Output of a DFT surrogate for real and hypothetical materials

- amorphous Y64As36 oxynitride with 24% N: ML-r2SCAN (remark: a learned potential made the glass) formation energy -2.66 eV per atom
- amorphous Ga15As7S78: ML-r2SCAN+D3 (remark: a learned potential made the glass) formation energy -0.17 eV per atom